Output of a DFT surrogate for materials that may not exist

ML-r2SCAN shifted to the HSE06 gap predicts that F2 Hf1 O1 (space group C222_1) has an optical constant n at 589 nm of 1.76.

ML-r2SCAN predicts that Hf4 P2 Sb1 Te1 (space group P-6m2) has a 11 component of the elastic stiffness tensor in Voigt notation of 194 GPa.

ML-r2SCAN+rVV10 gives C3H9Br3Sb2 (space group P2_1/c) a predicted min. direct gap of 2.69 eV.

ML-r2SCAN+rVV10 predicts that Ga1 K1 O6 Zr2 (space group P2_1/c) has a calculated density of 4.90 g/cc.

ML-r2SCAN with spin–orbit coupling predicts that Br1 O3 Sr2 Tl1 (space group P4/nmm) has a conduction-electron spin splitting of 0.0 meV.

ML-r2SCAN predicts that Al4 Au3 Rh1 Sr2 (space group P-4m2) has an absorption cross section per unit volume of a small sphere in water from 400 to 700 nm of 25.9 μm²/μm³.

ML-r2SCAN predicts that In2 Si1 Te1 (space group I-42d) has a magnetization M of 0.000 Bohr magnetons per atom.

ML-r2SCAN predicts that BaYHg2O4 (space group P21/m) has a predicted V(∂Eg^dir/∂V) of 0.38 eV.

ML-r2SCAN+rVV10 predicts that CsCdBr3 (space group Pnma) (at 300 K) has a percentage of lattice thermal conductivity from wave-like tunnelling of 28.6.

ML-r2SCAN predicts that a neutral missing Sc atom (v_{Sc}) in Hf5 N3 Sc2 (space group R-3m) has a ΔM_tot per vacancy of 0.005 Bohr magnetons.

ML-r2SCAN predicts that Au1 Ba2 Zn2 (space group C2/m) has a localized surface plasmon resonance quality factor −ε1/ε2 at 633 nm of 0.96.

ML-r2SCAN gives C4 Ni1 Ta4 (space group I4/m) an interband contribution to ε2 at 1.5 eV of 27.2.

ML-r2SCAN gives Co2 Ga2 Mo2 Ni1 Pt1 (space group P-4m2) a R at λ = 650 nm of 53.8 %.

ML-r2SCAN+rVV10 shifted to the HSE06 gap predicts that Cd5 K4 Mg5 P10 Rb6 (space group P-1) has a c-axis refractive index at 589 nm of 3.04.

ML-r2SCAN gives Ba1 Ca1 O2 (space group Pnma) a position of the strongest infrared absorption band of 246 1/cm.

ML-r2SCAN+rVV10 predicts that Ag1 Ba1 S2 Sc1 Se1(0 1 0) (space group Cmcm) has a filled surface-state position with respect to the VB maximum of 0.256 eV.